# Output of a DFT surrogate (not first-principles results)

formula, space group, functional, remark, result
amorphous (La2O3)0.56(Ta2O5)0.44, -, ML-DFT (r2SCAN), a learned potential made the glass, static dielectric constant 21.6
Pb2HgO6S, P-1, ML-r²SCAN+rVV10, -, formation enthalpy -1.31 eV per atom